Surrogate-model predictions for materials that may not exist (not first-principles results):

* LiNbO3 [C2/m]: ML-r2SCAN shifted to the HSE06 gap ideal solar cell efficiency η (thickness L = 0.5 μm, direct absorption) 0.0 %
* ScLiTeSe [P3m1]: ML-r2SCAN+rVV10 shifted to the HSE06 gap ideal solar cell efficiency η (thickness L = 0.5 μm, direct absorption) 9.3 %
* ThCaK2Se4 [P2/m]: ML-r2SCAN+rVV10 shifted to the HSE06 gap ideal solar cell efficiency η (thickness L = 0.5 μm, direct absorption) 2.2 %
* CaSn3Te4 [R-3m]: ML-r2SCAN shifted to the HSE06 gap+SOC ideal solar cell efficiency η (thickness L = 0.5 μm, direct absorption) 6.1 %
* Cd2Ag2CsF7 [I4/mmm]: ML-r2SCAN shifted to the HSE06 gap ideal solar cell efficiency η (thickness L = 0.5 μm, direct absorption) 0.3 %
* KH2AsO3S [Cm]: ML-r2SCAN shifted to the HSE06 gap ideal solar cell efficiency η (thickness L = 0.5 μm, direct absorption) 0.0 %
* AgIn5NpAcSe9 [P1]: ML-r2SCAN+rVV10 shifted to the HSE06 gap ideal solar cell efficiency η (thickness L = 0.5 μm, direct absorption) 25.3 %
* SiH4N8O4 [Ibam]: ML-r2SCAN+rVV10 shifted to the HSE06 gap ideal solar cell efficiency η (thickness L = 0.5 μm, direct absorption) 0.0 %
* PrLiTeS [R3]: ML-r2SCAN shifted to the HSE06 gap ideal solar cell efficiency η (thickness L = 0.5 μm, direct absorption) 8.2 %
* MgV4Cu6O15 [Cm]: ML-r2SCAN+U shifted to the HSE06 gap ideal solar cell efficiency η (thickness L = 0.5 μm, direct absorption) 24.3 %
* Be4Cd2Ge3Pb3O18 [R3]: ML-r2SCAN+U shifted to the HSE06 gap ideal solar cell efficiency η (thickness L = 0.5 μm, direct absorption) 7.7 %
* Ba2BiV2O11N [P2_1/c]: ML-r2SCAN shifted to the HSE06 gap ideal solar cell efficiency η (thickness L = 0.5 μm, direct absorption) 0.0 %
* Zr3LaF15 [C2/c]: ML-r2SCAN shifted to the HSE06 gap ideal solar cell efficiency η (thickness L = 0.5 μm, direct absorption) 0.0 %
* Sr2Fr3Cl2F5 [I4/mmm]: ML-r2SCAN+rVV10 shifted to the HSE06 gap ideal solar cell efficiency η (thickness L = 0.5 μm, direct absorption) 0.0 %
* C10H11BrO3 [Cc]: ML-r2SCAN shifted to the HSE06 gap ideal solar cell efficiency η (thickness L = 0.5 μm, direct absorption) 0.0 %
* Y3LaSe6 [P2_1/m]: ML-r2SCAN+rVV10 shifted to the HSE06 gap ideal solar cell efficiency η (thickness L = 0.5 μm, direct absorption) 14.3 %
* K2Ru(NO)(NO2)2Br3 [P21/m]: ML-r2SCAN shifted to the HSE06 gap ideal solar cell efficiency η (thickness L = 0.5 μm, direct absorption) 2.1 %
* Ga5InN4 [Cm]: ML-r2SCAN shifted to the HSE06 gap ideal solar cell efficiency η (thickness L = 0.5 μm, direct absorption) 17.5 %
* Sr4Rh2TiO9 [P321]: ML-r2SCAN shifted to the HSE06 gap ideal solar cell efficiency η (thickness L = 0.5 μm, direct absorption) 0.7 %
* NbNiLaBaO6 [P1]: ML-r2SCAN shifted to the HSE06 gap ideal solar cell efficiency η (thickness L = 0.5 μm, direct absorption) 0.1 %
* PdHg4Al2AmO12 [R-3m]: ML-r2SCAN+U shifted to the HSE06 gap ideal solar cell efficiency η (thickness L = 0.5 μm, direct absorption) 19.1 %
* KF5 [P1]: ML-r2SCAN shifted to the HSE06 gap ideal solar cell efficiency η (thickness L = 0.5 μm, direct absorption) 0.3 %
* Nd3SbS7 [Cmcm]: ML-r2SCAN shifted to the HSE06 gap ideal solar cell efficiency η (thickness L = 0.5 μm, direct absorption) 20.9 %
* Bi2HgCo2Fe2O9 [Cm]: ML-r2SCAN+U shifted to the HSE06 gap ideal solar cell efficiency η (thickness L = 0.5 μm, direct absorption) 7.3 %